Surrogate-model predictions

We ran surrogate HSE06 on Ga substituting for P in the first coordination shell of the In_Ga substitutional defect in zinc-blende GaP and found that its neutral binding energy is 0.29 eV.
We ran surrogate HSE06 on Be in place of one Ce atom next to W on the Ce site in ceria (CeO2) (space group Fm-3m) and found that its neutral-state association energy is 4.25 eV.